Estimated by a model fitted to DFT

Task: estimate the ML-r2SCAN+rVV10 result for a film of InTe(110) on ThGe(100).
Answer: separation work 1.15 J m-2

Q: What does ML-r2SCAN+rVV10 give for a film of BeO(11-20) on Rb2O(110)?
A: The separation work is 0.9 J m-2.

Task: estimate the ML-r2SCAN+rVV10 result for a film of Y2C(0001) on Mo2C(101).
Answer: separation work 3.23 J m-2

Q: What does ML-r2SCAN+rVV10 give for Pm-3m SrHg(100) on P63/mmc BaAgP(10-10) (remark: this method failed a lab check: work of separation)?
A: The separation work is 1.03 J m-2.